Within ML-r2SCANh, YLuO₃ (yttrium lutetium oxide) (space group P6₃cm) (remark: without LO-TO splitting) is found to have a highest optical phonon frequency at Γ of 650 cm-1.
Within ML-DFT (r2SCAN), the intermetallic Mg₂Rh₂Hg (010) surface (space group Cmcm) is found to have a workfunction of 4.12 eV.
amorphous Al₀.₄₅Si₀.₃₈B₀.₁₇O₀.₇₁N₀.₆₅ was studied in ML-r2SCAN with HSE06's shift (remark: a learned potential made the glass; this method failed a lab check), where its predicted optical gap E_opt from Tauc extrapolation equals 5.03 eV.
the Ga₂Ag₂Te₃Se (010) surface (space group C2) (from the bulk band edges) was studied in ML-hybrid DFT (HSE06), where its ionisation energy equals 5.49 eV.
the Ni₃Ta₂Np₄Sr₉O₂₇ (0001) surface (space group P-3m1) (from the bulk band edges) was studied in ML-hybrid DFT (HSE06), where its ionisation energy equals 4.77 eV.
The (001) surface of K2CaPaSe4 (space group P2/m) was studied in ML-DFT (r2SCAN), where its surface energy equals 0.41 J/m2.
a Hf₃Ge₂/AlN (10-10) Schottky contact was studied in ML-DFT (r2SCAN), where its interfacial energy per unit area (γ_int) equals 2.00 J/m2.
Within ML-DFT (r2SCAN), the intermetallic TaRu₃ (111) surface (space group Pm-3m) is found to have a workfunction of 4.72 eV.
The (211) surface of HfTi₂N₄ (hafnium titanium nitride) (space group Pnnm) was studied in ML-DFT (r2SCAN), where its workfunction equals 4.93 eV.
Fe₃Mg₂O₃Se₂ (space group Pbam) (300 K) was studied in ML-DFT (r2SCAN), where its isotope-pure lattice thermal conductivity (LTC) equals 3.16 W/mK.
the MgSe (100)/CaSe (100) interface was studied in ML-r2SCAN+rVV10 with HSE06 band edges, where its valence band offset ΔEv (positive if lower in CaSe) equals 0.00 eV.
Within ML-DFT (r2SCAN), intermetallic MgTiZnGa (space group Pmmm) is found to have a K0 of 90 GPa.
Within ML-r2SCAN+rVV10, amorphous In₂O₃–TiO₂–SiO₂ (42.9 mol% In₂O₃, 31.4 mol% TiO₂, 25.7 mol% SiO₂) (remark: a learned potential made the glass) is found to have a mass density ρm of 5.48 g/cc.
Rh₂TlLi₂RbF₁₂ (space group Pm) was studied in ML-DFT (r2SCAN), where its shear modulus equals 19.7 GPa.
VWF₆ (vanadium tungsten fluoride) (space group P3m1) was studied in ML-r2SCAN+U (remark: without LO-TO splitting), where its highest optical phonon frequency at Γ equals 610 cm-1.
Within an ML model of a learned potential, amorphous Ga₂O₃–TiO₂ (48.1 mol% Ga₂O₃, 51.9 mol% TiO₂) is found to have a ρ_mass of 4.35 g/cc.
The (21-31) surface of NaSc2In4S6 (space group P-6) was studied in ML-r2SCAN+rVV10, where its surface energy equals 0.52 J/m2.
Within ML-DFT (r2SCAN), S in Pt at 600 K is found to have a ΔG_seg (bulk → GB) of -1.21 eV.
Within ML-r2SCAN with HSE06 band edges, the point defect Li(Ca) in Ca₅Ge₃O₁₁ (space group P-1) (remark: further charges may be stable) is found to have a (-/0) level relative to the valence band maximum of 1.45 eV.
Mg₃YPb₃LiSeS₇ (space group Pm) was studied in ML-DFT (r2SCAN), where its ε∞ (r2SCAN) equals 7.30.
Within ML-r2SCAN+rVV10, amorphous In₁₀As₁₄Te₇₆ (at.%) (remark: a learned potential made the glass) is found to have a Young's modulus of elasticity of 20.4 GPa.
C16H20O3S (space group Cc) was studied in ML-hybrid DFT (HSE06) (remark: without LO-TO splitting), where its highest optical phonon frequency at Γ equals 3185 cm-1.
Within ML-DFT (r2SCAN), MgB₂As₂O₇ (space group R32) is found to have a directionally averaged lattice thermal conductivity κl at 300 K for a monoisotopic composition (Peierls–Boltzmann equation, r2SCAN) of 5.5 W/mK.
Within ML-DFT (r2SCAN), a neutral K vacancy in K2Al2O(OH)6 (space group Aea2) (K-rich) is found to have a defect formation enthalpy ΔHf of 5.25 eV.
Ca2MgIr4Ag3 (space group I-4m2) was studied in ML-DFT (r2SCAN), where its E_f equals -0.16 eV atom⁻¹.
The (110) surface of Ca₄SnO₅ (calcium tin oxide) (space group C2/m) was studied in ML-RPBE, where its RPBE ΔE_ads(*O) equals 1.23 eV.
Within ML-DD-RSH-CAM with spin-orbit coupling, P₂O₅ (space group Pmmn) is found to have a predicted band-gap energy of 10.04 eV.
PdW₂N₃ (palladium tungsten nitride) (space group P-6m2) was studied in ML-DFT (r2SCAN), where its K0 equals 316 GPa.
amorphous ZnO–Ga₂O₃ (91.3 mol% ZnO, 8.7 mol% Ga₂O₃) was studied in ML-r2SCAN+rVV10 (remark: a learned potential made the glass), where its mass density ρm equals 5.43 g/cc.
Within ML-hybrid DFT (HSE06), Ti₂I₂BrCl (space group Pmn2₁) is found to have a predicted band-gap energy of 2.59 eV.
Within ML-hybrid DFT (HSE06), BaMoS₂O₈ (space group P-1) is found to have an optical dielectric constant of 3.00.
the TiC (100)/ML PtSe₂ junction was studied in ML-r2SCAN+rVV10 with HSE06 band edges (remark: this method failed a lab check), where its n-type barrier height equals 0.65 eV.